| crystal | symmetry | case | functional | remark | result |
|---|---|---|---|---|---|
| NbPrSrBaO6 | P2_1, No. 4 | - | ML-r2SCAN+rVV10 | - | mh* 4.9 m_0 |
| Nb3Ni2Ge5W4C | Pmm2, No. 25 | - | ML-r2SCAN meta-GGA | - | shear modulus G 114 GPa |
| crystalline W3IrC4/a-HfO2 interface | - | - | ML-r2SCAN meta-GGA | a learned potential made the glass | unrelaxed W_sep 1.81 J/m² |
| crystalline MoZrN2/a-SiO2 interface | - | - | ML-r2SCAN meta-GGA | a learned potential made the glass; this method failed a lab check | eWF 3.34 eV |
| (131) Mo3Er3BaN10 surface | Amm2, No. 38 | - | ML-r2SCAN meta-GGA | - | surface energy 0.97 J/m² |
| Sc6Si | P2_1, No. 4 | - | ML-r2SCAN meta-GGA | - | formation enthalpy -0.24 eV/atom |
| (100) CaNb3 surface | Pm-3n, No. 223 | - | ML-r2SCAN meta-GGA | - | surface energy 1.36 J/m² |
| NbO8 | I4/mmm, No. 139 | O vacancy (V_O) diffusion, path: the easiest | ML-r2SCAN on a learned potential's paths | - | E_mig 0.51 eV |
| amorphous La65Sr19Si16 oxide | - | - | ML-r2SCAN meta-GGA | a learned potential made the glass | formation energy per atom -3.40 eV/atom |
| GaN/a-Ti0.9Sn0.1O2 interface | - | - | ML-r2SCAN with hybrid band edges | a learned potential made the glass; this method failed a lab check | conduction band discontinuity (insulator relative to the semiconductor) 0.52 eV |
| non-crystalline Mo30Co24Zn19B27 (at.%) | - | - | ML-r2SCAN meta-GGA | a learned potential made the glass; the modulus is about 15% above a fully relaxed glass's | Young modulus 182 GPa |
| FeSO4 | P21/m | - | ML-r2SCAN meta-GGA | - | ε∞ (r2SCAN) 3.08 |
| (112) MoMn16Si15O48 surface | P1, No. 1 | from the bulk band edges | ML-HSE06 hybrid DFT | - | valence band maximum below the vacuum level 5.46 eV |
| W7Sn4S14Cl8 | P3, No. 143 | - | ML-HSE06 hybrid DFT | - | predicted E_gap 2.10 eV |
| β-AlGa0.75In0.25O3/β-Ga2O3 heterostructure grown on β-Al0.75Ga1.25O3(001) | - | - | an ML model of a dielectric-dependent hybrid with spin–orbit coupling | this method failed a lab check | conduction-band edge of the second layer above that of the first layer -0.52 eV |
| SnCuBaTe3 | P2_1/m, No. 11 | - | ML-r2SCAN+rVV10 | - | predicted E_gap 0.00 eV |
| β-PbF2(110)/tetragonal ZnF2(100) interface | - | - | ML-r2SCAN+rVV10 with HSE06 band edges | - | valence-band edge of the film above that of the substrate 1.51 eV |
| CaK2Cl4 | Pbam, No. 55 | - | ML-r2SCAN+rVV10 | - | formation enthalpy -2.52 eV/atom |
| Cu5Ac | P6/mmm, No. 191 | - | ML-PBEsol with spin–orbit coupling | - | bulk resistivity at room temperature 20.7 μΩ-cm |
| α-Pt2Si(112)/hexagonal SrP(10-10) contact | - | - | ML-r2SCAN+rVV10 with HSE06 band edges | this method failed a lab check | n-SBH 0.46 eV |
| (0001) Rh3ScGe2 surface | P6_3/mmc, No. 194 | - | ML-r2SCAN meta-GGA | - | work function φ 3.94 eV |
| K5BiMo4O16 | C2/c | interstitial H, in the growth that favours it most | ML-r2SCAN with HSE06 band edges | further charges may be stable | defect formation enthalpy with the Fermi energy at midgap 0.36 eV |
| Sn2Ge2P4SO21 | Cmcm, No. 63 | - | ML-r2SCAN meta-GGA | - | mh* 5.0 m_0 |
| HfO2 (hafnium oxide) | Pnma, No. 62 | Mo replacing Hf (MoHf) | ML-HSE06 hybrid DFT | further charges may be stable | (-/0) CTL above the VBM 3.37 eV |
| Ti2YN3 | Immm, No. 71 | - | ML-r2SCAN meta-GGA | - | orientation-averaged linear expansion coefficient α(300 K) 7.8 ppm/°C |
| non-crystalline Ta77Ti8B15 (at.%) | - | - | ML-r2SCAN meta-GGA | a learned potential made the glass | formation energy per atom 0.00 eV/atom |
| VSr2N3 | Cmce, No. 64 | C replacing N (C_N) | ML-DD-RSH-CAM | further charges may be stable | (-/0) CTL above the VBM 1.32 eV |
| NbN/CdS(10-10) interface | - | - | ML-r2SCAN meta-GGA | - | areal energy density of the interface 0.09 J/m² |
| In0.625Al0.375As0.3125P0.6875/In0.5Al0.5As0.875Sb0.125 heterostructure grown on GaAs(001) | - | - | ML-HSE06 with spin–orbit coupling | this method failed a lab check | valence-band edge of the first layer above that of the second layer -0.53 eV |
| InAlAs2/a-Sc2O3 interface | - | - | ML-r2SCAN with hybrid band edges | a learned potential made the glass; this method failed a lab check | conduction band discontinuity (insulator relative to the semiconductor) 1.75 eV |
| LaGe on AlGaN2(000-1) | - | - | ML-r2SCAN with HSE06 band edges | this method failed a lab check | n-SBH 2.16 eV |
| (20-1) AuY3O6 surface | C2/m, No. 12 | - | ML-r2SCAN meta-GGA | - | valence band maximum below the vacuum level 6.13 eV |